Calculated results with some random noise added

According to approximate DFT-HSE06, In on Hf's site next to Si on Hf's site in monoclinic HfO2 [P21/c] (remark: the host may rearrange around In_Hf–Si_Hf(+1)) has a transition level below conduction band (+1/0) of 5.31 eV. At the approximate DFT-HSE06 level, the C–Sc complex (C_{Si}–Sc_{Si}) in 4H-silicon carbide shows a binding energy (positive if they attract) (C_Si(0) + Sc_Si(0) → C_Si–Sc_Si(0)) of 0.24 eV.